| formula | symmetry | system | theory | remark | result |
|---|---|---|---|---|---|
| monolayer arsenene on Cu(110) | - | - | ML-r2SCAN+rVV10 with HSE06 band edges | this method failed a lab check | electron barrier 0.64 eV |
| SrGe(PO4)2 | C2/m | (11-2) surface, from the bulk band edges | ML-HSE | - | ionization potential 9.10 eV |
| IrTaAlN | P-6m2, no. 187 | - | ML-r²SCAN | - | estimated band gap 0.00 eV |
| ZnMo2N2S2 | P-3m1 | (0001) surface | ML-r²SCAN | - | ionization potential 5.25 eV |
| Ga2GeO5 | P-6, no. 174 | - | ML-r2SCANh | - | electronic permittivity 3.05 |
| Al0.67Ta0.3Zr0.03O1.815 glass | - | - | ML-r2SCAN+rVV10 | a learned potential made the glass | formation energy -3.16 eV/atom |
| MgAl2HgTe5 | C2/c, no. 15 | - | ML-HSE | - | estimated band gap 1.95 eV |
| SrCo(PO4)2 | C2/m, no. 12 | - | ML-r2SCAN+U | - | mean electron mass 5.2 electron masses |
| As21Se22Si29Te28 glass | - | - | ML-r2SCAN+rVV10 | a learned potential made the glass | Young's modulus 18.8 GPa |
| Tl in hcp Co at 550 K | - | - | ML-r²SCAN | - | free energy of segregation to grain boundaries -0.83 eV |
| Sc6PdF8Cl4(0 0 1) | P-1, no. 2 | - | ML-r²SCAN | - | ionization potential 4.33 eV |
| tetragonal VNi3(001) deposited on tetragonal TiAl(001) | - | - | ML-r2SCAN+rVV10 | this method failed a lab check | work of separation 5.54 J/m² |
| NaCaSb | P4/nmm, no. 129 | neutral Na vacancy, Na-rich | ML-r²SCAN | - | defect formation energy 1.67 eV |
| CaSn2I6 | R-3m, no. 166 | - | ML-HSE | - | estimated band gap 2.59 eV |
| ordered Cd0.5Zn0.5S | P-4m2, no. 115 | K replacing Zn | an ML model of the study of a defect (r2SCAN, against HSE06's band edges) | further charges may be stable | defect's formation energy in mid-gap, under the growth that favours it 1.91 eV |
| CaNiTiO4 | I4mm, no. 107 | - | ML-HSE | - | estimated band gap 3.25 eV |
| K2AuAsS4(0 0 1) | P21/m, no. 11 | from the bulk band edges | ML-HSE | - | ionization potential 4.99 eV |
| CaTiO3 | Pnma, no. 62 | H interstitial | an ML model of the study of a defect (r2SCAN, against HSE06's band edges) | further charges may be stable | defect's formation energy in mid-gap, under the growth that favours it 0.11 eV |
| Cs10Ba3Mn12F44 | P-4b2, no. 117 | - | ML-HSE | - | estimated band gap 0.81 eV |
| FrCuTe3Se(10-14) | R3, no. 146 | - | ML-r2SCAN+rVV10 | - | surface energy 0.25 J/m² |
| BaBi2O4 | C2/m, no. 12 | K replacing Ba | ML-r2SCAN+rVV10 with HSE06 band edges | further charges may be stable | transition level above valence band (0/-1) 0.81 eV |
| GaN0.8125P0.1875/Al0.6875Ga0.3125As0.625Sb0.375 heterostructure, strained to In0.375Al0.625As (001) | - | - | ML-HSE06 + SOC | this method failed a lab check | hole barrier from the first layer into the second -0.67 eV |
| Ra3Zr2S7 | C2 | interstitial H, in the growth that favours it most | ML-r2SCAN+rVV10 with HSE06 band edges | further charges may be stable | formation energy with Fermi level in mid gap 0.39 eV |
| Bi | R-3m | dilute Cu solute | ML-r2SCAN+rVV10 | - | heat of solution from its element 1.65 eV |